Machine-learning estimates, not calculations

compound	functional	remark	interfacial work of separation [J m-2]
YB4(001) on an Ag(100) substrate	estimated r2SCAN+rVV10	-	2.1
body-centered cubic W(100) on a ZnIn2Te4(100) substrate	estimated r2SCAN+rVV10	this method failed a lab check: work of separation	2.1
Cd(10-10) on a Bi2MoO6(110) substrate	estimated r2SCAN+rVV10	this method failed a lab check: work of separation	0.6
R-3m NaHoS2(10-14) on Amm2 BaTiO3(100)	estimated r2SCAN+rVV10	-	1.7
Sc3InN(100) on a Ta3B2(110) substrate	estimated r2SCAN+rVV10	-	3.8
HfIr3(111) on a NbPd3(112) substrate	estimated r2SCAN+rVV10	-	5.3
Al(111) on a PtSi(101) substrate	estimated r2SCAN+rVV10	-	2.6
ScGe2(010) on a Ta2O5(110) substrate	estimated r2SCAN+rVV10	this method failed a lab check: work of separation	1.7
I-4m2 KGa3(112) on R-3m Ca2AsI(10-14)	estimated r2SCAN+rVV10	-	0.7
Zr5Te4(110) on a HfSi2(010) substrate	estimated r2SCAN+rVV10	-	1.9
Pm-3n Nb3Te(111) on P63/mmc GaS(0001)	estimated r2SCAN+rVV10	this method failed a lab check: work of separation	1
PtSn(10-10) on a Co2FeAl(110) substrate	estimated r2SCAN+rVV10	-	2.8
C2/c Cu6Sn5(100) on P21/m HfSe3(10-1)	estimated r2SCAN+rVV10	this method failed a lab check: work of separation	0.9
TaSi2(0001) on a LaCuOS(102) substrate	estimated r2SCAN+rVV10	this method failed a lab check: work of separation	1.7
Au(111) on W2B(101) (CuAl2 structure)	estimated r2SCAN+rVV10	this method has passed no lab check, and failed one on pairs that react	3.3
W5Si3(101) on a CoGe(100) substrate	estimated r2SCAN+rVV10	-	3.5
BeSe(110) on a Ge4As2Te7(0001) substrate	estimated r2SCAN+rVV10	-	0.2
CoSi2(110) on a TiAl(110) substrate	estimated r2SCAN+rVV10	-	3.5
YB12(100) on a SnO(001) substrate	estimated r2SCAN+rVV10	this method failed a lab check: work of separation	1.3
Zn(0001)–OsB2(210) (ruthenium diboride type) interface	estimated r2SCAN+rVV10	this method has passed no lab check, and failed one on pairs that react	2.1
NiSi(001) on a Hf(0001) substrate	estimated r2SCAN+rVV10	-	4.5
SrHg(110) on a Ba5Nb4O15(0001) substrate	estimated r2SCAN+rVV10	this method failed a lab check: work of separation	0.9
MnSb(10-10) on a cubic La(111) substrate	estimated r2SCAN+rVV10	-	2.3
Fmmm Cs2P3(001) on I4/mcm BaTe2(112)	estimated r2SCAN+rVV10	-	0.3